Estimated by a model fitted to DFT

formula  symmetry  system  functional  remark  result
4H-SiC  P6₃mc  pair made of a Ge-on-C substitution and a Sc-on-Si substitution (Ge_C–Sc_Si)  ML-estimated HSE06  -  pair binding energy (energy released on pairing) for neutral pair from neutral constituents 0.53 eV
C  Fd-3m  P on C's site next to interstitial Be  estimated HSE06  -  pair binding energy (energy released on pairing) for (P_C-Beᵢ)⁰ formed from P_C⁰ + Beᵢ⁰ 0.84 eV
CaF₂  Fm3̄m  interstitial Si diffusion, fluorite-type, charge state 0  ML-r²SCAN  -  migration barrier 0.78 eV
wurtzite BeO  -  pair made of a Cu-on-Be substitution and a Li-on-Be substitution (Cu_Be–Li_Be)  ML-estimated HSE06  shallow levels aren't counted  transition level ε(+/0) measured down from the CBM 9.16 eV
wurtzite GaN  -  pair made of a native N interstitial and a vanadium interstitial  ML-estimated HSE06  shallow levels aren't counted  transition level ε(+/0) measured from the VBM 2.58 eV
TiN  Fm3̄m  diffusion of the H_Ti-V_Ti complex, rock-salt  surrogate r²SCAN  -  migration barrier 2.49 eV
sinoite (Si₂N₂O)  -  pair made of a Hf-on-Si substitution and a Hf-on-Si substitution (Hf_Si–Hf_Si)  ML-estimated HSE06  -  pair binding energy (energy released on pairing) for (Hf_Si-Hf_Si)⁺ formed from Hf_Si⁰ + Hf_Si⁰ + h⁺ 0.24 eV
wurtzite AlN  P63mc  Fe on Al's site next to Mn on Al's site  surrogate HSE06  shallow levels aren't counted  transition level ε(-/2-) measured from the VBM 4.06 eV
beta-Ga₂O₃  C2/m  pair made of a Mn-on-Ga substitution and a Mo-on-Ga substitution (Mn_Ga–Mo_Ga)  ML-predicted HSE06  -  pair binding energy (energy released on pairing) for (Mn_Ga-Mo_Ga)⁰ formed from Mn_Ga⁻ + Mo_Ga⁺ 0.5 eV
MgO  Fm3̄m  interstitial As diffusion, rock-salt, charge state +1  surrogate r²SCAN  -  migration barrier 1.08 eV
baddeleyite (ZrO₂)  -  pair made of an Al-on-Zr substitution and a Li-on-Zr substitution (Al_Zr–Li_Zr)  ML-estimated HSE06  -  pair binding energy (energy released on pairing) for (Al_Zr-Li_Zr)⁴⁻ formed from Al_Zr⁻ + Li_Zr³⁻ -0.09 eV
anatase TiO₂  -  pair made of a Mn-on-Ti substitution and a Sr-on-Ti substitution (Mn_Ti–Sr_Ti)  estimated HSE06  -  pair binding energy (energy released on pairing) for (Mn_Ti-Sr_Ti)³⁻ formed from Mn_Ti⁻ + Sr_Ti²⁻ -0.15 eV